Values estimated by a neural network for possibly hypothetical materials (not calculations).

ML-HSE06 gives the (100) face of ordered SrSe0.2Te0.8 (space group C2/m) (from the bulk band edges) an ionisation energy of 4.90 eV. ML-HSE06 predicts that the (118) surface of MgCdS2 (space group P-4m2) (from the bulk band edges) has an ionisation energy of 6.91 eV. ML-HSE06 predicts that the (110) face of ordered ZnTe0.25Se0.75 (space group Pmm2) (from the bulk band edges) has an ionisation energy of 5.87 eV. ML-HSE06 gives the (0001) face of K2SnN6H12 (space group R-3) (from the bulk band edges) an ionisation energy of 4.98 eV. ML-r2SCAN predicts that the (001) surface of Tm3NbO7 (space group Cmcm) (from the bulk band edges) (remark: 4f levels left out) has an ionisation energy of 5.38 eV. ML-HSE06 predicts that the (211) face of GaBe2CuTe4 (space group I-42m) (from the bulk band edges) has an ionisation energy of 5.32 eV. ML-HSE06 gives the (0001) face of Bi6GeTe10 (space group R-3m) (from the bulk band edges) an ionisation energy of 5.25 eV. ML-HSE06 gives the (110) face of Mg16Ba3Te4Se15 (space group I4/m) (from the bulk band edges) an ionisation energy of 5.10 eV.